Estimated by a model fitted to DFT

crystal & space group & system & functional & remark & result \\
\hline
zircon-type ZrSiO$_{4}$ & - & pair made of a substitutional iron impurity at the zirconium site and a substitutional gallium impurity at the silicon site & estimated hybrid DFT (HSE06) & shallow levels aren't counted & (3-/2-) triple acceptor level above the valence band 4.85 eV \\
bixbyite In2O3 & Ia-3 & Ba on In's site next to Ge on In's site & ML-predicted hybrid DFT (HSE06) & shallow levels aren't counted & (0/+) donor level above the valence band 0.67 eV \\